At room temperature, K2La2Hf3O10 (potassium lanthanum hafnium oxide) has an ML-estimated band gap of 5.18 eV.

At room temperature, In2ZrAl10 intermetallic has an ML-estimated bulk modulus of 82 GPa.

At room temperature, chalcopyrite BeSnP2 has an ML-estimated band gap of 1.39 eV.

At room temperature, CaSn2 (space group P63/mmc) has an ML-estimated elastic constant C44 of 34.8 GPa.